{"formula": "bromapatite (Ca5(PO4)3Br)", "xc": "ML-r²SCAN", "conduction-band effective mass parallel to the ab plane [m_0]": 0.55}